These calculated values have been blurred a little, so none is exact

monoclinic HfO2 (P2_1/c), pair made of Ba incorporated on the Hf sublattice and Sn incorporated on the Hf sublattice
functional: approximate HSE
remark: the host may rearrange around Ba_Hf–Sn_Hf(+1); a lower state of Ba_Hf–Sn_Hf(+1) may be missing; the host may rearrange around Ba_Hf–Sn_Hf(0)
transition level ε(+/0) measured from the VBM: 0.61 eV

4H-SiC, Cl_i migration, singly positive
functional: approximate r²SCAN
ΔEm for migration in the (0 0 1) plane: 2.22 eV